Surrogate-model predictions

ML-predicted r2SCAN+rVV10 gives trigonal CaMg2Bi2(0001) on a cubic InP(110) substrate a work of separation of 0.86 J/m². ML-predicted r2SCAN+rVV10 gives cubic TiN(100) on a fcc Cu(110) substrate a work of separation of 1.77 J/m². ML-predicted r2SCAN+rVV10 predicts that Im-3m Nb(110) on Pm-3m Na3OCl(110) (remark: this method failed a lab check: work of separation) has a work of separation of 1.25 J/m². ML-predicted r2SCAN+rVV10 gives cubic TiN(100) on an orthorhombic Mo2C(101) substrate a work of separation of 3.32 J/m². ML-predicted r2SCAN+rVV10 gives cubic Fe(100) on an orthorhombic InS(100) substrate (remark: this method failed a lab check: work of separation) a work of separation of 2.14 J/m². ML-predicted r2SCAN+rVV10 gives C15 NdPt2(111) on a tetragonal W5Si3(101) substrate a work of separation of 3.91 J/m². ML-predicted r2SCAN+rVV10 gives hexagonal Sr(10-11) on a cementite-type Cr3C(001) substrate a work of separation of 2.36 J/m². ML-predicted r2SCAN+rVV10 predicts that orthorhombic Rh2S3(100) on a tetragonal Ba2CaWO6(001) substrate has a work of separation of 1.2 J/m².